Estimated by a model fitted to DFT

surrogate HSE06 predicts that Y replacing Hf complexed with Be replacing Si (YHf–BeSi) in HfSiO₄ (I4₁/amd) (remark: shallow levels aren't counted) has a (2−/−) double acceptor level above the valence band of 1.88 eV.

estimated HSE06 gives P on O's site next to Zn on In's site in bixbyite In2O3 (Ia-3) (remark: shallow levels aren't counted) a (2+/4+) transition level above the valence band of 1.79 eV.

ML-HSE06 gives interstitial N complexed with Cu replacing Hf (Nᵢ–Cu_Hf) in HfO₂ (Pca2₁) (remark: shallow levels aren't counted) a (4−/3−) transition level above the valence band of 3.51 eV.

ML-predicted HSE06 gives interstitial Na complexed with Cl replacing O (Naᵢ–Cl_O) in α-Al₂O₃ (remark: shallow levels aren't counted) a (0/2+) transition level above the valence band of 6.95 eV.

estimated HSE06 gives a complex of Ga at the B position and Zn at the B position in h-BN (P6<sub>3</sub>/mmc) (remark: shallow levels aren't counted) a (0/+) donor level above the valence band of 0.53 eV.

ML-predicted HSE06 predicts that Ti replacing Si complexed with P replacing Si (TiSi–PSi) in Si₂N₂O (Cmc2₁) (remark: shallow levels aren't counted) has a (2−/−) double acceptor level above the valence band of 5.33 eV.

ML-estimated HSE06 predicts that Li replacing Ge complexed with As replacing Ge (LiGe–AsGe) in rutile GeO₂ (remark: shallow levels aren't counted) has a (+/2+) double donor level above the valence band of 0.12 eV.

surrogate HSE06 gives Ti replacing Si complexed with Re replacing Si (TiSi–ReSi) in 4H-SiC (remark: shallow levels aren't counted) a (2+/3+) triple donor level above the valence band of 0.24 eV.